Surrogate-model predictions

Calculations on Ni migration by the interstitial mechanism in SrTiO3 in I4/mcm (tetragonal, charge +2) with ML-estimated r2SCAN meta-GGA yield a migration barrier of 1.93 eV. With estimated HSE06 hybrid DFT, we obtain for the complex formed by interstitial H and a W-for-Hf substitution (H_i–W_Hf) in o-HfO2 in Pca21 (remark: shallow levels aren't counted) a (0/+) defect level above the top of the valence band of 3.82 eV. With ML-HSE06 hybrid DFT, we obtain for the complex formed by a Zr-for-Si substitution and a C-for-Si substitution (Zr_Si–C_Si) in β-Si3N4 in P63/m a pairing energy (positive = bound) for (C_Si-Zr_Si)′ from C_Si′ + Zr_Si^× of 1.49 eV. With surrogate HSE06 hybrid DFT, we obtain for the complex formed by a Si-for-O substitution and a Ba-for-Al substitution (Si_O–Ba_Al) in rhombohedral LaAlO3 a pairing energy (positive = bound) for (Ba_Al-Si_O)^••• from Ba_Al′ + Si_O^•••• of 2.53 eV.